Estimated by a model fitted to DFT

compound  symmetry  system  functional  remark  result
anatase TiO2  -  H interstitial beside Li substituting for Ti  estimated HSE06  shallow levels aren't counted  ε(0/-2) above the valence band maximum 1.44 eV
monoclinic HfO2  P21/c  Ag on Hf's site next to Nb on Hf's site  ML-HSE06  shallow levels aren't counted  transition level above valence band (-2/-3) 4.5 eV
HfZrO4  Pc  nearest-neighbour pair of the V_Hf defect and the Hf vacancy, an ordered alloy  ML-estimated HSE06  shallow levels aren't counted  -1/-2 ionization level above the VBM 1.6 eV
wurtzite AlN  -  As_N-Sc_Al complex  surrogate HSE06  shallow levels aren't counted  energy of the +4/+3 transition above the valence band top 0.08 eV
beta-Ga2O3  C2/m  Sb_Ga substitutional defect immediately neighbouring Sb on the Ga sublattice  surrogate HSE06  shallow levels aren't counted  ε(+2/0) referenced to the valence band edge 3.39 eV
c-Si  -  substitutional antimony atom adjacent to a substitutional vanadium atom  ML-HSE06  shallow levels aren't counted  transition level above valence band (+1/0) 0.49 eV
4H-SiC  -  complex of substitutional Pd on the Si sublattice and a C interstitial  ML-predicted HSE06  shallow levels aren't counted  transition level above valence band (0/-1) 2.08 eV
rutile SnO2  -  Na substituting for Sn and the Ta-on-Sn substitution side by side  ML-estimated HSE06  shallow levels aren't counted  energy of the 0/-1 transition above the valence band top 0.86 eV
MgO  Fm-3m  nearest-neighbor pair of Mn substituting for Mg and a C atom occupying an O site  surrogate HSE06  shallow levels aren't counted  0/-1 ionization level above the VBM 3.65 eV
monoclinic ZrO2  P21/c  Cd_Zr-N_O pair  ML-HSE06  shallow levels aren't counted  transition level above valence band (+1/0) 2.26 eV
zinc-blende AlAs  -  first-neighbour pair formed by the Al monovacancy and a vacant Al site  surrogate HSE06  shallow levels aren't counted  -2/-3 charge-state transition energy above the VBM 1.59 eV
α-quartz SiO2  P3221  interstitial O next to interstitial vanadium (V, which isn't a vacancy)  ML-estimated HSE06  shallow levels aren't counted  (1+/0) CTL above the VBM 3.99 eV
cubic Sc2O3  Ia-3  N replacing an O atom next to an Y_Sc substitution  ML-predicted HSE06  shallow levels aren't counted  +2/+1 ionization level above the VBM 1.84 eV
germanium  -  nearest-neighbour configuration of the N interstitial and substitutional As on the Ge site  surrogate HSE06  shallow levels aren't counted  +1/0 ionization level above the VBM 0.07 eV
wurtzite GaN  P63mc  Cl_N-P_Ga pair  ML-estimated HSE06  shallow levels aren't counted  ε(+4/+2) above the valence band maximum 1.43 eV
bixbyite Y2O3  -  As_O-W_Y complex  surrogate HSE06  shallow levels aren't counted  transition level above valence band (0/-1) 4.71 eV
α-Al2O3  R-3c  barium substituting for aluminum next to a Co_i interstitial  ML-HSE06  shallow levels aren't counted  position of the +2/+1 level above the VBM 1.57 eV
CuAu-I ordered InGaAs2  P-4m2  one Li atom in place of a host Ga atom immediately neighbouring a single N atom replacing As, an ordered alloy  ML-predicted HSE06  shallow levels aren't counted  transition level above valence band (0/-1) 0.02 eV
zinc-blende GaP  F-43m  vacancy of Ga next to interstitial vanadium (V, which isn't a vacancy)  ML-HSE06 hybrid DFT  shallow levels aren't counted  (0/−) charge transition level above the VBM 0.71 eV
hexagonal La2O3  -  Lu on La's site next to Sn on La's site  estimated HSE06  shallow levels aren't counted  -1/-3 charge-state transition energy above the VBM 4.83 eV
zinc-blende CdTe  -  Cr_i defect with Sn at a site normally held by Cd as its nearest neighbour  surrogate HSE06  shallow levels aren't counted  ε(+2/+1) referenced to the valence band edge 0.7 eV
cubic InP  F-43m  V_In-Na_i pair  estimated HSE06  shallow levels aren't counted  ε(-1/-2) referenced to the valence band edge 0.47 eV
InGaZnO4  P2/m  extra, interstitial manganese atom beside a Fe_i interstitial, an ordered alloy  ML-estimated HSE06  shallow levels aren't counted  (+1/0) level measured from the valence band maximum 2.96 eV
zinc-blende GaAs  F-43m  Li interstitial beside O at an As site  estimated HSE06  shallow levels aren't counted  thermodynamic charge transition level (+2/0) from the valence band 0.46 eV
C  Fd-3m  interstitial H next to interstitial vanadium (V, which isn't a vacancy)  ML-HSE06  shallow levels aren't counted  E(+/0) - E$_{VBM}$ 3.22 eV
rhombohedral LaAlO3  -  single F atom replacing O paired with a single Ta atom replacing La at nearest-neighbour distance  ML-estimated HSE06  shallow levels aren't counted  thermodynamic +2/+1 level above the valence band 4.39 eV
zinc-blende SiGe  -  C_Si-Pd_Ge complex, an ordered alloy  estimated HSE06  shallow levels aren't counted  ε(+1/0) above the valence band maximum 0.03 eV
β-Si3N4  -  1NN complex of O at an interstitial site with the C interstitial  ML-estimated HSE06  shallow levels aren't counted  +1/0 ionization level above the VBM 1.17 eV
HfSiO4  I41/amd  complex of Ta occupying one Hf site and B on the Hf sublattice at nearest-neighbour separation  ML-predicted HSE06  shallow levels aren't counted  transition level above valence band (-2/-3) 6.38 eV
fluorite CaF2  -  nearest-neighbour configuration of Lu on the Ca sublattice and the O interstitial  surrogate HSE06  shallow levels aren't counted  ε(0/-1) referenced to the valence band edge 4.25 eV